# Properties predicted by machine learning for materials that may not exist (not calculations)

With an ML model of the study of a defect (r2SCAN, against HSE06's band edges), we obtain for a Hᵢ center in AlAsBeTe (R3m) (remark: further charges may be stable) a defect formation energy (DFE) with EF at the center of the band gap, under defect-favoring growth conditions of 1.73 eV.
Calculations on a Biᵢ center in BiScSe₃ (R3m) (at the chemical potential limit most favorable to the defect) with ML-r2SCAN+rVV10 with HSE06 band edges (remark: further charges may be stable) yield an energy of defect formation with the Fermi level at the gap centre of 1.97 eV.
Calculations on interstitial B in MgGaAt5 (P-1) with an ML model of the study of a defect (r2SCAN+rVV10, against HSE06's band edges) (remark: further charges may be stable) yield a defect formation energy (DFE) with EF at the center of the band gap, under defect-favoring growth conditions of 3.03 eV.
With an ML model of the study of a defect (r2SCAN+rVV10, against HSE06's band edges, with one trapped carrier's self-interaction removed), we obtain for a F_Se center in ErRbSe₃Zn (Cmcm) (remark: further charges may be stable) a defect formation energy (DFE) with EF at the center of the band gap, under defect-favoring growth conditions of 1.25 eV.
With ML-r2SCAN with HSE06 band edges, we obtain for a Sc_Cu center in AlCu₂GaO₄ (P3̄m1) (at the chemical potential limit most favorable to the defect) (remark: further charges may be stable) an energy of defect formation with the Fermi level at the gap centre of 5.33 eV.
With ML-r2SCAN with HSE06 band edges, we obtain for a V_Sr center in Ca₃N₁₆Si₁₀Sr (Pnma) (at the chemical potential limit most favorable to the defect) (remark: further charges may be stable) an energy of defect formation with the Fermi level at the gap centre of 1.96 eV.
With an ML model of the study of a defect (r2SCAN, against HSE06's band edges), we obtain for a Zn_Ga center in Ga₅O₁₂Y₃ (Ia3̄d) (remark: further charges may be stable) a defect formation energy (DFE) with EF at the center of the band gap, under defect-favoring growth conditions of 0.42 eV.
With ML-r2SCAN with HSE06 band edges, we obtain for a Hᵢ center in HfO₄Sn (Cmmm) (at the chemical potential limit most favorable to the defect) (remark: further charges may be stable) an energy of defect formation with the Fermi level at the gap centre of 0.08 eV.
With ML-r2SCAN with HSE06 band edges, we obtain for a Hᵢ center in OSeTh (P4/nmm) (at the chemical potential limit most favorable to the defect) (remark: further charges may be stable) an energy of defect formation with the Fermi level at the gap centre of 1.76 eV.
Calculations on a V_Zn center in S₃SeZn₄ (R3m) (at the chemical potential limit most favorable to the defect) with ML-r2SCAN with HSE06 band edges (remark: further charges may be stable) yield an energy of defect formation with the Fermi level at the gap centre of 0.79 eV.
With an ML model of the study of a defect (r2SCAN+rVV10, against HSE06's band edges), we obtain for interstitial N in AlS (R3m) (remark: further charges may be stable) a defect formation energy (DFE) with EF at the center of the band gap, under defect-favoring growth conditions of 2.77 eV.
With ML-r2SCAN+rVV10 with HSE06 band edges, we obtain for a N_Se center in In₆Se₇ (P2₁/m) (at the chemical potential limit most favorable to the defect) (remark: further charges may be stable) an energy of defect formation with the Fermi level at the gap centre of 2.43 eV.
With ML-r2SCAN+rVV10 with HSE06 band edges, we obtain for a V_S center in Ag₂CdGeS₄Te₂Ti (C2) (at the chemical potential limit most favorable to the defect) (remark: further charges may be stable) an energy of defect formation with the Fermi level at the gap centre of 1.21 eV.
With ML-r2SCAN with HSE06 band edges, we obtain for a Li_Cd center in CdCu₂GeS₂Se₂ (Fmm2) (at the chemical potential limit most favorable to the defect) (remark: further charges may be stable) an energy of defect formation with the Fermi level at the gap centre of 0.12 eV.
Calculations on a Hᵢ center in La₂O₃ (P3̄m1) with an ML model of the study of a defect (r2SCAN, against HSE06's band edges) (remark: further charges may be stable) yield a defect formation energy (DFE) with EF at the center of the band gap, under defect-favoring growth conditions of 1.00 eV.
With ML-r2SCAN with HSE06 band edges, we obtain for a La_Sr center in MgS₃Sr₂ (Pnma) (at the chemical potential limit most favorable to the defect) (remark: further charges may be stable) an energy of defect formation with the Fermi level at the gap centre of -0.85 eV.